Predictions of a model fitted to DFT for materials that may not exist.

When the (211) facet of Ti6InSb (Pm-3) is calculated with ML-DFT-r2SCAN, the E_vac − EF is 3.8 eV. When the (31-42) facet of Ti4Co3 (R-3) is calculated with ML-DFT-r2SCAN, the E_vac − EF is 3.8 eV.